a Pt3Sn(111)/PdSi(111) stack was studied in ML-r2SCAN+rVV10 (remark: this method failed a lab check), where its separation work equals 2.97 J/m^2.
NiAl(110) on Nb2C(0001) (anti-CdI2 structure) was studied in ML-r2SCAN+rVV10 (remark: this method failed a lab check), where its separation work equals 4.28 J/m^2.
a CuAu(101)/quartz-structured SiO2(0001) stack was studied in ML-r2SCAN+rVV10 (remark: this method failed a lab check), where its separation work equals 0.33 J/m^2.
a Pt(001)/Pd2Si(10−11) stack was studied in ML-r2SCAN+rVV10 (remark: this method failed a lab check), where its separation work equals 3.59 J/m^2.
a Pb(001)/S-terminated Ti2SC(0001) stack was studied in ML-r2SCAN+rVV10 (remark: this method failed a lab check), where its separation work equals 0.99 J/m^2.
Pb(001) on HfN(001) (rock salt structure) was studied in ML-r2SCAN+rVV10 (remark: this method failed a lab check), where its separation work equals 1.39 J/m^2.
a TiAl(101)/V2C(111) stack was studied in ML-r2SCAN+rVV10 (remark: this method failed a lab check), where its separation work equals 3.71 J/m^2.
Cd(0001) on MoO2(100) (tugarinovite structure) was studied in ML-r2SCAN+rVV10 (remark: this method failed a lab check), where its separation work equals 0.81 J/m^2.
a CuPd(110)/TeO2(101) stack was studied in ML-r2SCAN+rVV10 (remark: this method failed a lab check), where its separation work equals 0.94 J/m^2.
Within ML-r2SCAN+rVV10, a Ni(111)/KCl(001) stack (remark: this method failed a lab check) is found to have a separation work of 0.45 J/m^2.
Cd(0001) on ZrSiO4(101) (zircon structure) was studied in ML-r2SCAN+rVV10 (remark: this method failed a lab check), where its separation work equals 0.79 J/m^2.
Within ML-r2SCAN+rVV10, a Hf(0001)/KBr(001) stack (remark: this method failed a lab check) is found to have a separation work of 0.45 J/m^2.